Surrogate-model predictions

Crystal & Space group & Case & Theory & Remark & Result \\
\hline
hafnon, HfSiO4 & - & nearest-neighbour configuration of C on the O sublattice and substitutional In on the Si site & surrogate HSE06 & shallow levels aren't counted & +1/-1 charge-state transition energy above the VBM 3.6 eV \\
bixbyite Y2O3 & - & Cl_O-In_Y complex & ML-estimated HSE06 & shallow levels aren't counted & ε(+3/+1) above the valence band maximum 0.24 eV \\
wurtzite AlN & - & single Ni atom replacing Al paired with one Mg atom in place of a host Al atom at nearest-neighbour distance & surrogate HSE06 & shallow levels aren't counted & thermodynamic charge transition level (+1/0) from the valence band 0.19 eV \\
Hf0.5Zr0.5O2 in hafnia's polar orthorhombic form, with Hf and Zr in alternate (001) planes & - & nearest-neighbour pair of an extra Mn atom between lattice sites and one Ta atom in place of a host Hf atom & ML-estimated HSE06 & shallow levels aren't counted & transition level above valence band (+6/+5) 0.9 eV \\
monoclinic ZrO2 & - & substitutional Ag on the Zr site adjacent to Nb occupying one Zr site & surrogate HSE06 & shallow levels aren't counted & E(+2/+1) − E_VBM 0.32 eV \\
rutile SnO2 & P42/mnm & C_Sn-Cu_i complex & ML-predicted HSE06 & shallow levels aren't counted & +2/+1 ionization level above the VBM 1.67 eV \\
3C-SiC & - & nearest-neighbor pair of Se substituting for Si and P at a Si site & ML-predicted HSE06 & shallow levels aren't counted & ε(+3/+2) above the valence band maximum 1.13 eV \\
monoclinic HfO2 & - & P_Hf-Si_O pair & estimated HSE06 & shallow levels aren't counted & E(+7/+5) − E_VBM 1.38 eV \\
silicon & - & B_Si substitution beside Ag substituting for Si & surrogate HSE06 & shallow levels aren't counted & (+1/0) level measured from the valence band maximum 0.08 eV \\
zinc-blende GaAs & F-43m & calcium in place of one gallium atom next to copper substituting for gallium & estimated HSE06 & shallow levels aren't counted & ε(-1/-2) referenced to the valence band edge 0.45 eV \\
zinc-blende ZnSe & F-43m & Ge on Zn's site next to Mn on Zn's site & ML-predicted HSE06 & shallow levels aren't counted & E(0/-1) − E_VBM 1.93 eV \\
bixbyite In2O3 & - & titanium in place of one indium atom beside manganese in place of one indium atom & surrogate HSE06 & shallow levels aren't counted & ε(+2/+1) referenced to the valence band edge 1.12 eV \\
θ-Al2O3 & - & Ta occupying one Al site and Hf substituting for Al side by side & surrogate HSE06 & shallow levels aren't counted & ε(0/-1) referenced to the valence band edge 5.62 eV \\
diamond & - & nearest-neighbour pair of Si substituting for C and one C atom in an interstitial position & estimated HSE06 & shallow levels aren't counted & -1/-2 level relative to the VBM 4.59 eV \\
β-Ga2O3 & - & La on Ga's site next to a vacancy of O & ML-HSE06 & shallow levels aren't counted & transition level above valence band (+2/0) 3.02 eV \\
bixbyite Sc2O3 & - & W substituting for Sc immediately neighbouring substitutional Zn on the Sc site & surrogate HSE06 & shallow levels aren't counted & transition level above valence band (0/-1) 4.95 eV \\
wurtzite GaN & - & phosphorus substituting for nitrogen next to an yttrium atom occupying a gallium site & ML-HSE06 & shallow levels aren't counted & ε(+5/+4) − E_V 0.04 eV \\
quartz (SiO2) & P3221 & first-neighbour pair formed by the F_i defect and the K-on-Si substitution & ML-predicted HSE06 & shallow levels aren't counted & (-3/-4) level measured from the valence band maximum 4.65 eV \\
bulk hexagonal BN & - & nearest-neighbor pair of Si substituting for B and a Hf atom occupying a B site & ML-predicted HSE06 & shallow levels aren't counted & transition level above valence band (+2/+1) 2.33 eV \\
cuprite Cu2O & - & Cd atom occupying a Cu site next to In replacing a Cu atom & ML-estimated HSE06 & shallow levels aren't counted & ε(0/-1) above the valence band maximum 2 eV \\
zinc-blende InP & F-43m & B on In's site next to Nb on In's site & ML-estimated HSE06 & shallow levels aren't counted & thermodynamic charge transition level (+1/0) from the valence band 1 eV \\
hexagonal La2O3 & P-3m1 & 1NN complex of the Ta-on-La substitution with an extra C atom between lattice sites & surrogate HSE06 & shallow levels aren't counted & transition level above valence band (+4/+2) 2.75 eV \\
β-Si3N4 & - & Lu atom occupying a Si site next to a Si atom occupying a N site & ML-HSE06 & shallow levels aren't counted & 0/-2 level relative to the VBM 3.94 eV \\